Output of a DFT surrogate for known or invented materials (not simulated directly):

S2Te (Cm)
functional: ML-r2SCAN+rVV10
formation energy from the elements: 0.09 eV per atom